ML-r²SCAN+rVV10 with HSE06 band edges predicts that W(110) on Sr2TiO4(001) (K2NiF4 structure) has an electron barrier of -0.19 eV. ML-r²SCAN+rVV10 with HSE06 band edges gives Os(0001) on MgO(001) (rock salt structure) an electron barrier of 4.27 eV. ML-r²SCAN+rVV10 with HSE06 band edges gives pseudobrookite-structured Ta3N5(011) covered by TiN(001) an electron barrier of -0.01 eV. ML-r²SCAN+rVV10 with HSE06 band edges predicts that delafossite-structured CuAlO2(01−12) covered by Sn(100) has an electron barrier of 1.56 eV. ML-r²SCAN+rVV10 with HSE06 band edges predicts that litharge-structured PbO(001) covered by Cu3Au(111) has an electron barrier of 0.78 eV. ML-r²SCAN+rVV10 with HSE06 band edges gives CuPd(110) on ZnAl2O4(001) (spinel structure) an electron barrier of 2.87 eV. ML-r²SCAN+rVV10 with HSE06 band edges predicts that rock salt-structured SrO(110) covered by Re(0001) has an electron barrier of 1.33 eV. ML-r²SCAN+rVV10 with HSE06 band edges predicts that olivine-structured BeAl2O4(100) covered by Nb(110) has an electron barrier of 4.35 eV.